{"compound": "PbTi₀.₂₅Ge₀.₇₅O₃/NaSbO₃ heterojunction, pseudomorphic on GdScO₃(001)", "method": "an ML model of a dielectric-dependent hybrid + SOC", "remark": "this method failed a lab check", "conduction band step from PbTi₀.₂₅Ge₀.₇₅O₃ to NaSbO₃ [eV]": -1.2}
{"compound": "Fe₃Sn/AlN (0001) metal-semiconductor junction", "method": "ML-r²SCAN", "specific interface energy γ_i [J/m²]": 3.0}